A fitted model's guesses for materials that may not exist:

K2HoMoO4(PO4) (Ibca, No. 73)
functional: ML-r2SCAN
mean electron mass: 5.2 m_e

CuSc5Se8 (F-43m, No. 216), native copper interstitial
functional: ML-HSE06
remark: further charges may be stable
transition level above valence band (+1/0): 1.76 eV

BaZn4Ge3(100) surface (P4/mmm, No. 123)
functional: ML-r2SCAN
work function: 3.75 eV

Al3Sc(111) deposited on HfSiO4(100)
functional: ML-r²SCAN+rVV10
remark: this method failed a lab check
work of separation: 0.93 J/m²

ScMo2Re2C4(0001) surface (P3m1, No. 156)
functional: ML-r2SCAN
surface energy: 3.16 J/m2

non-crystalline (Al2O3)0.5(B2O3)0.46(P2O5)0.04
functional: ML-r²SCAN+rVV10
remark: a learned potential made the glass
Young's modulus: 84 GPa

Cu3Au(111) deposited on TiC(110)
functional: ML-r²SCAN+rVV10
remark: this method failed a lab check
work of separation: 3.31 J/m²

BaPtS2O8 (C2/m, No. 12)
functional: ML-r2SCAN
hole mass: 4.6 m_e